Note: every value here is a machine-learned estimate of the named method's result; none was calculated or measured. Some random noise has been added.

Within ML-predicted HSE06, the pair dissociation energy (energy needed to split the neutral pair into isolated neutral defects) for the As_Zr substitutional defect and substitutional Pd on the Zr site side by side in monoclinic ZrO2 comes to 3.7 eV.
[ML-predicted HSE06] The pairing energy (isolated neutral defects minus neutral pair, positive if bound) for an adsorbed C atom in the first coordination shell of O on the Mo sublattice in monolayer MoTe2 is 1.0 eV.
Applied to the H interstitial paired with Te at a site normally held by O at nearest-neighbour distance in ZrSiO4 (I41/amd), ML-predicted HSE06 gives the pair stabilization energy (energy saved by combining two neutral defects into a neutral complex) as -0.4 eV.
In the ML-predicted HSE06 description of the nearest-neighbour configuration of an interstitial Fe atom and the Nb_i defect in zinc-blende InP, the neutral-state binding energy is about 2.04 eV.
With ML-predicted HSE06, the binding energy (drop in energy from two distant neutral defects to one neutral pair) for tetragonal SrTiO3 containing an extra Mo atom between lattice sites and Se substituting for O as nearest neighbours is 0.67 eV.
Next is Ga2O3 with Na at an interstitial site sitting right next to the Cu_i defect (remark: all defects neutral), where ML-predicted HSE06 puts the binding energy at 0.7 eV.
The table lists the ML-predicted HSE06 pair binding strength (energy by which the neutral pair lies below its separate neutral constituents) for Ni on the Cu sublattice and an interstitial Mo atom side by side in cuprite Cu2O as about 1.32 eV.
The predicted defect-pair binding energy for a single Mg atom replacing B paired with one Sn atom in place of a host B atom at nearest-neighbour distance in zinc-blende BAs (remark: all defects neutral), using ML-predicted HSE06, is 1.6 eV.
Estimated defect binding energy (pair and separate parts all uncharged, positive means bound) for a pair of adjacent defects in ZnO (P63mc) comprising substitutional F on the O site and La substituting for Zn (ML-predicted HSE06): about 0.8 eV.
For reference, the ML-predicted HSE06 pair binding energy (neutral charge states, negative if unbound) for the centre in GaN resulting from the capture of one Pt atom in an interstitial position by a single N vacancy is 5.3 eV.
The ML-predicted HSE06 number for the pair binding energy (energy of the isolated neutral defects minus that of the neutral pair) of AlN (P63mc) containing Bi on the N sublattice and Be on the Al sublattice as nearest neighbours is 2.8 eV.
The ML-predicted HSE06 number for the pair binding energy of a complex of a single Au interstitial and the O vacancy at nearest-neighbour separation in La2O3 (remark: all defects neutral) is about 6.6 eV.
Estimated binding energy (separated minus paired, all defects neutral) for the first-neighbour pair formed by one Ti atom in place of a host Al atom and a single Be atom replacing Al in LaAlO3 (ML-predicted HSE06): 4.3 eV.
Entry for a complex of the W-on-Si substitution and substitutional H on the O site at nearest-neighbour separation in zircon, ZrSiO4 (remark: all defects neutral): ML-predicted HSE06 pair binding energy = -0.04 eV.
For a complex of one vanadium atom in place of a host In atom and Sb at a site normally held by In at nearest-neighbour separation in zinc-blende InP, the defect-pair binding energy (all species neutral, positive for attraction) expected from ML-predicted HSE06 is about 0.99 eV.
Note that the ML-predicted HSE06 pair binding energy for Ag at an interstitial site in the first coordination shell of interstitial C in WS2 (P63/mmc) (remark: all defects neutral) is -0.33 eV.
